Machine-learning estimates, not calculations

compound & space group & system & method & remark & result \\
\hline
hafnium oxide (HfO2) & Pca2_1, #29 & H–As defect pair (H_i–As_Hf) & ML-estimated HSE06 & shallow levels aren't counted & charge-state transition level (2+/0) referenced to the VBM 3.1 eV \\
corundum (alumina) & - & H–C defect pair (H_i–C_i) & ML-predicted HSE06 & shallow levels aren't counted & charge-state transition level (-/3-) referenced to the VBM 7.11 eV \\
wurtzite aluminum nitride & - & Co–Mn defect pair (Co_i–Mn_Al) & ML-predicted HSE06 & shallow levels aren't counted & charge-state transition level (0/-) referenced to the VBM 4.87 eV \\
beta-silicon nitride & - & Sr–La defect pair (Sr_Si–La_Si) & ML-HSE06 & shallow levels aren't counted & charge-state transition level (2-/3-) referenced to the VBM 2.95 eV \\
α-gallium nitride & - & Li–Sb defect pair (Li_i–Sb_Ga) & estimated HSE06 & shallow levels aren't counted & charge-state transition level (3+/+) referenced to the VBM 2.82 eV \\
4H-SiC & P63mc & I on Si's site next to a vacancy of C & ML-predicted HSE06 & shallow levels aren't counted & charge-state transition level (+/0) referenced to the VBM 1.93 eV \\
ordered Hf0.5Zr0.5O2 & Pc, #7 & P–In defect pair (P_Hf–In_Zr), ordered alloy structure & surrogate HSE06 & shallow levels aren't counted & charge-state transition level (2+/+) referenced to the VBM 0.49 eV \\
α-quartz silica & P3_221, #154 & Cu–Al defect pair (Cu_Si–Al_Si) & ML-predicted HSE06 & shallow levels aren't counted & charge-state transition level (-/2-) referenced to the VBM 2.76 eV \\